| Formula | Space group | Method | non-SOC r2SCAN band gap [eV] |
|---|---|---|---|
| monoclinic Re2BrCl7 | No. 5 | ML-r2SCAN meta-GGA | 1.33 |
| ZnTa2O5 | P-1 | ML-r2SCAN meta-GGA | 0.42 |
| orthorhombic K2BO2(OH) | No. 62 | ML-r2SCAN meta-GGA | 4.26 |
| trigonal KTlHfF6 | No. 163 | ML-r2SCAN meta-GGA | 5.64 |
| In2CaHfO6 | R3 | ML-r2SCAN meta-GGA | 3.34 |
| triclinic C5H15Cl2SePW | No. 2 | ML-r2SCAN meta-GGA | 2.12 |
| monoclinic K3SrZn3Rh3F21 | No. 3 | ML-r2SCAN meta-GGA | 0.47 |
| monoclinic TlZnCl3 | No. 3 | ML-r2SCAN meta-GGA | 4.35 |
| C8H6Br2O2 | P-1 | ML-r2SCAN meta-GGA | 3.34 |
| ZrNCl | R-3m | ML-r2SCAN meta-GGA | 2.08 |
| trigonal Zn2BiSb(OH)12 | No. 147 | ML-r2SCAN meta-GGA | 3.41 |
| triclinic Si17H12BrFN2O2 | No. 2 | ML-r2SCAN meta-GGA | 1.98 |
| monoclinic Br2Rb3ReO6 | No. 12 | ML-r2SCAN meta-GGA | 2.19 |
| monoclinic Sr2OICl | No. 12 | ML-r2SCAN meta-GGA | 4.08 |
| BeAgSnBO5 | P-1 | ML-r2SCAN meta-GGA | 1.85 |
| triclinic NaBeSi2H3N2O4 | No. 1 | ML-r2SCAN meta-GGA | 5.35 |
| rhombohedral KRbCuAs | No. 146 | ML-r2SCAN meta-GGA | 1.24 |
| monoclinic K2WO2Se2 | No. 4 | ML-r2SCAN meta-GGA | 2.53 |
| rhombohedral NaCdBr3 | No. 148 | ML-r2SCAN meta-GGA | 3.68 |
| triclinic V3ZnAg3Br6Cl2 | No. 1 | ML-r2SCAN meta-GGA | 1.44 |
| Ca8Hf4Zr3TiSe24 | Fm-3m | ML-r2SCAN meta-GGA | 0.82 |
| orthorhombic Mg3BeZn4S8 | No. 62 | ML-r2SCAN meta-GGA | 3.51 |
| orthorhombic Sn2H15C28N15 | No. 20 | ML-r2SCAN meta-GGA | 3.22 |
| monoclinic CsLaO2 | No. 15 | ML-r2SCAN meta-GGA | 3.26 |
| NaLuBeSe3 | Cmcm | ML-r2SCAN meta-GGA | 2.45 |
| monoclinic B19H16OP | No. 4 | ML-r2SCAN meta-GGA | 3.73 |
| Li3WN3 | Cc | ML-r2SCAN meta-GGA | 2.91 |
| K2RbScF6 | Fm-3m | ML-r2SCAN meta-GGA | 7.25 |
| rhombohedral CaO3 | No. 167 | ML-r2SCAN meta-GGA | 2.77 |
| triclinic Na2HfC2O7 | No. 2 | ML-r2SCAN meta-GGA | 4.99 |
| rhombohedral Sr6ScAl(GaO3)6 | No. 148 | ML-r2SCAN meta-GGA | 4.10 |
| KPtIO6 | P312 | ML-r2SCAN meta-GGA | 2.51 |